# A fitted model's guesses

With ML-DFT-r2SCAN, we obtain for a (110) slab of tetragonal Fe1 S4 Sn6 in I$\bar{4}$2m a surface energy of 0.27 J/m2.

With ML-DFT-r2SCAN, we obtain for cubic Ca3 Nb1 O4 in I$\bar{4}$3m a predicted band gap of 0.89 eV.

With ML-DFT-PBEsol, we obtain for Sr3Hg in P63/mmc a predicted band gap of 0.00 eV.

With ML-r²SCAN+rVV10, we obtain for orthorhombic Ca2 S4 Zr1 in Pbam a bulk modulus of 65 GPa.

Calculations on a Li antisite on the Sc site (LiSc) in cubic Ge1 Li1 Sc1 in F$\bar{4}$3m (in the growth that favours it most) with ML-r²SCAN with HSE06 band edges (remark: further charges may be stable) yield a formation energy with Fermi level in mid gap of 0.69 eV.

Calculations on a NdPt$_{2}$(110)/Ca$_{3}$PN(110) stack with ML-r²SCAN+rVV10 (remark: this method failed a lab check) yield a work of separation of 2.10 J/m².

Calculations on YB2 on c-BN(110) with ML-r²SCAN with HSE06 band edges (remark: this method failed a lab check) yield an electron barrier of 2.51 eV.

Calculations on the NbO(100)/ZnSe(110) contact with ML-r²SCAN+rVV10 with HSE06 band edges (remark: this method failed a lab check) yield an electron barrier of 0.60 eV.

With ML-r²SCAN+rVV10, we obtain for amorphous Si75Mg25 oxynitride with 19% N (remark: a learned potential made the glass) a formation energy of -2.56 eV/atom.

Calculations on orthorhombic Co1 Cr1 Fe6 Ni3 Te10 in Imma with ML-r²SCAN+rVV10 yield a formation energy of -0.10 eV/atom.

With ML-r²SCAN+rVV10 with HSE06 band edges, we obtain for 1L-MoS$_{2}$ contacted by TiN(100) (remark: this method failed a lab check) an electron barrier of 0.13 eV.

Calculations on GaAs0.9375P0.0625/In0.75Al0.25As0.75P0.25 on GaAs(001) with ML-HSE06 + spin-orbit coupling (remark: this method failed a lab check) yield an electron barrier from the first layer into the second of -0.16 eV.

With ML-DFT-r2SCAN, we obtain for NaMgIn5CoHg3 in P1 a resistivity at 300 K of 48 μΩ cm.

Calculations on Al on Hf's site in Cs2Hf(SeO3)2F2 in Cmce with ML-r²SCAN with HSE06 band edges (remark: further charges may be stable) yield a transition level above valence band (0/-1) of 1.81 eV.

Calculations on S on Cl's site in AcCl3 in P63/m with ML-r²SCAN+rVV10 with HSE06 band edges (remark: further charges may be stable) yield a transition level above valence band (0/-1) of 2.54 eV.

Calculations on a Zn vacancy (VZn) in tetragonal zinc diarsenide (ZnAs$_{2}$) in P4$_{3}$2$_{1}$2 (in the growth that favours it most) with ML-r²SCAN with HSE06 band edges (remark: further charges may be stable) yield a formation energy with Fermi level in mid gap of 1.37 eV.